Machine-learning estimates, not calculations

Compound, Case, Method, Remark, Transition level above valence band (-1/-2) [eV]
4H-silicon carbide, pair made of substitutional fluorine on the silicon site and substitutional oxygen on the carbon site (FSi–OC), ML-predicted HSE06 hybrid DFT, shallow levels aren't counted, 3.07